Surrogate-model predictions

At the surrogate HSE level, Li incorporated on the Zn sublattice next to an interstitial Fe atom in zinc-blende ZnS (space group F-43m, #216) shows a binding energy (positive if they attract) (Fermi level at the conduction band's bottom) of 0.24 eV.

According to ML-estimated HSE, Fe on Al's site next to S on O's site in α-Al2O3 (space group R-3c) has a binding energy (positive if they attract) (Fe_Al(-1) + S_O(0) → Fe_Al–S_O(-1)) of 0.54 eV.

At the ML-predicted HSE level, Cl incorporated on the O sublattice next to Mg incorporated on the Be sublattice in bromellite (beryllium oxide) shows a binding energy (positive if they attract) (Fermi level at the valence band's top) of 0.26 eV.

At the ML-predicted HSE level, Nb incorporated on the Ga sublattice next to Ti incorporated on the Ga sublattice in gallium arsenide shows a binding energy (positive if they attract) (Nb_Ga(+1) + Ti_Ga(0) → Nb_Ga–Ti_Ga(+1)) of 0.22 eV.

At the ML-HSE level, F incorporated on the N sublattice next to an interstitial Ni atom in gallium nitride shows a binding energy (positive if they attract) (F_N(+2) + Ni_i(+1) → F_N–Ni_i(+3)) of -1.18 eV.

At the ML-HSE level, B incorporated on the Hf sublattice next to an interstitial N atom in monoclinic hafnium oxide shows a binding energy (positive if they attract) (B_Hf(-1) + N_i(-1) → B_Hf–N_i(-2)) of 1.1 eV.

At the estimated HSE level, Te incorporated on the S sublattice next to Zn incorporated on the Mo sublattice in 2H-molybdenum disulfide shows a binding energy (positive if they attract) (Fermi level at the conduction band's bottom) of 0.29 eV.

At the ML-HSE level, B incorporated on the Hf sublattice next to an interstitial C atom in ordered Hf₀.₅Zr₀.₅O₂ (space group Pc, #7) (an ordered alloy) shows a binding energy (positive if they attract) (B_Hf(0) + C_i(+4) → B_Hf–C_i(+4)) of 2.47 eV.